Surrogate-model predictions for possibly hypothetical materials

Formula, Theory, Electron barrier [eV]
wurtzite-type ZnO(11−20)/Ga(010) interface, ML-r2SCAN+rVV10 with HSE06 band edges, -0.11
rock salt-type MgO(001)/W(110) interface, ML-r2SCAN+rVV10 with HSE06 band edges, 3.28
TiO2(001) (brookite type)/CoAl(110) interface, ML-r2SCAN+rVV10 with HSE06 band edges, 0.48
monoclinic tungsten trioxide-type WO3(010)/Fe(110) interface, ML-r2SCAN+rVV10 with HSE06 band edges, -0.10
Al3Sc(111) on MgWO4(010) (wolframite structure), ML-r2SCAN+rVV10 with HSE06 band edges, 0.46
orthorhombic perovskite-type LaScO3(010)/Al(001) interface, ML-r2SCAN+rVV10 with HSE06 band edges, 2.15
Si3N4(0001) (α-silicon nitride type)/Mg(0001) interface, ML-r2SCAN+rVV10 with HSE06 band edges, 3.49
Sb(0001) on ZnO(11−20) (wurtzite structure), ML-r2SCAN+rVV10 with HSE06 band edges, 0.47